A fitted model's guesses for materials that may not exist (not calculations)

ML-r²SCAN run on Ni2IrZn (Cmmm) finished: E_f = -0.1 eV atom⁻¹
ML-r2SCAN+rVV10 run on triclinic Li₅Y₅Ge₁₀As₈Se₁₂ (P-1) finished: E_f = -0.9 eV atom⁻¹
ML-r²SCAN run on hexagonal CaPd₂Al₃ (P6/mmm) finished: E_f = -0.8 eV atom⁻¹
ML-r2SCAN+U run on triclinic WTeO₆ (P-1) finished: E_f = -1.6 eV atom⁻¹
ML-r²SCAN run on V3Mo7 (C2/m) finished: E_f = -0.1 eV atom⁻¹
ML-r²SCAN run on CPd6S8 (P1) finished: E_f = -0.2 eV atom⁻¹
ML-r²SCAN run on Rh8Al (I4/mmm) finished: E_f = -0.2 eV atom⁻¹
ML-r²SCAN run on Ca4GeBi4 (P-43n) finished: E_f = -0.7 eV atom⁻¹
ML-r²SCAN run on Ta4Zn5Cu4 (P-43m) finished: E_f = 0.0 eV atom⁻¹
ML-r2SCAN+rVV10 run on monoclinic LaSiPo₂ (P2₁) finished: E_f = -0.8 eV atom⁻¹
ML-r2SCAN+rVV10 run on triclinic As₂N₇H₁₂I (P-1) finished: E_f = -0.3 eV atom⁻¹
ML-r2SCAN+rVV10 run on orthorhombic Rb₂GeCl₄ (Pnma) finished: E_f = -1.8 eV atom⁻¹
ML-r²SCAN run on orthorhombic NaPtF₅ (Immm) finished: E_f = -1.9 eV atom⁻¹
ML-r2SCAN+rVV10 run on tetragonal mercury(II) bromide (I-42d) finished: E_f = -0.5 eV atom⁻¹
ML-HSE run on Sr4Zn3O8 (I4/mmm) finished: E_f = -2.0 eV atom⁻¹
ML-r²SCAN run on V4Mo2Ga3C3 (C2/c) finished: E_f = -0.4 eV atom⁻¹
ML-r²SCAN run on hexagonal ZnPt₁₂Au₇ (P6₃) finished: E_f = 0.0 eV atom⁻¹
ML-r2SCAN+U run on monoclinic Rb₂NaZrCl₆ (P2₁/c) finished: E_f = -2.2 eV atom⁻¹
ML-r²SCAN run on KPd3Hg2 (P6/mmm) finished: E_f = -0.2 eV atom⁻¹
ML-r²SCAN run on orthorhombic Al₂SiN₃ (Pmn2₁) finished: E_f = -1.3 eV atom⁻¹
ML-r²SCAN run on tetragonal Pt₃VRu₄ (I4/mmm) finished: E_f = -0.2 eV atom⁻¹
ML-r²SCAN run on tetragonal Ba₄Np₂ScBiO₁₂ (I4/mmm) finished: E_f = -3.1 eV atom⁻¹
ML-r²SCAN run on tetragonal Zr₄AgZn₃ (P4/mmm) finished: E_f = -0.2 eV atom⁻¹
ML-r²SCAN run on monoclinic ScTi₉B₁₂ (C2/m) finished: E_f = -0.9 eV atom⁻¹